Estimated by a model fitted to DFT

- hexagonal La2O3, arsenic at a lanthanum site next to a missing lanthanum atom: estimated HSE06 (remark: shallow levels aren't counted) location of ε(-3/-5) above the valence band edge 4.16 eV